Formula, Space group, Case, Method, Remark, Result
YZn(100)/ScN(100) contact, -, -, ML-r²SCAN+rVV10 with HSE06 band edges, this method failed a lab check, Φ_Bn -0.04 eV
amorphous N57Sc27Si8Al8 oxynitride with 50% N, -, -, ML-r²SCAN with HSE06's shift, a learned potential made the glass; this method failed a lab check, predicted band gap energy by the Tauc method 4.00 eV
NbSrRbO4, Pnma, -, ML-HSE06, -, predicted E_g 5.88 eV
Cu3Ga3Si5P8Te4, P1, -, ML-HSE06, -, predicted E_g 1.23 eV
Pd6Ni3Rb4Cs2S12, Fmmm, -, ML-r2SCAN, -, optical permittivity ε_opt 6.31
BaGe7N10, Pc, C incorporated on the N sublattice (CN), ML-r²SCAN with HSE06 band edges, further charges may be stable, ε(0/−) − E_v 1.75 eV
ZnRu2YLa, Imm2, -, ML-r2SCAN, -, Drude plasma frequency 3.42 eV
Cu2VO7Nb, Cm, -, ML-r²SCAN and HSE06, -, static relative permittivity 12.6
TaON, P21/c, H interstitial (H_{i}), "an ML model of the study of a defect (r²SCAN, against HSE06's band edges)", further charges may be stable, "E_form (mid-gap Fermi level, growth conditions favoring the defect) 0.73 eV"
4H-SiC(000-1)/V3Si interface, -, -, ML-r²SCAN with HSE06 band edges, this method failed a lab check, Φ_Bn 1.28 eV
"non-crystalline Se-S-Ga (33 at.% S and 22 at.% Ga, balance Se)", -, -, ML-r²SCAN+rVV10, a learned potential made the glass, elastic modulus (E) 20.1 GPa
GaN(10−10)/La(001) interface, -, -, ML-r²SCAN+rVV10, this method failed a lab check, interfacial cleavage energy 2.57 J/m²